Estimated by a model fitted to DFT

ML-estimated r²SCAN+rVV10 gives a P4/nmm InBi(001)/Fd3̄m LiZn(100) stack a work of interfacial separation of 0.93 J/m².
ML-estimated r²SCAN+rVV10 gives a Pm3̄m MgAu(100)/P3̄m1 SrMg₂Bi₂(101̄1) stack (remark: this method failed a lab check: work of separation) a work of interfacial separation of 1.18 J/m².
ML-estimated r²SCAN+rVV10 predicts that a P3₁21 Te(101̄0)/R3̄m RbNdO₂(0001) stack has a work of interfacial separation of 0.46 J/m².
ML-estimated r²SCAN+rVV10 gives a Fd3̄m LuRh₂(110)/Pm3̄m ScAl₃(110) stack a work of interfacial separation of 4.66 J/m².
ML-estimated r²SCAN+rVV10 gives a Fm3̄m ThN(100)/Fm3̄m ZrB₁₂(100) stack a work of interfacial separation of 3.63 J/m².
ML-estimated r²SCAN+rVV10 gives a P6₃/mmc Pt₂Si₃(0001)/Cmcm Hf₃AlN(010) stack a work of interfacial separation of 4.02 J/m².
ML-estimated r²SCAN+rVV10 gives a R3̄c AlF₃(101̄4)/Pm3̄m TlBr(110) stack a work of interfacial separation of 0.54 J/m².
ML-estimated r²SCAN+rVV10 gives a P2₁3 PtAl(110)/P6₃/mmc Os(0001) stack a work of interfacial separation of 3.76 J/m².